Surrogate-model predictions

zinc-blende GaP, Sc on the Ga sublattice in the first coordination shell of interstitial Cu / ML-estimated HSE06 (remark: shallow levels aren't counted) / transition level for +1/-1 relative to the VBM 1.9 eV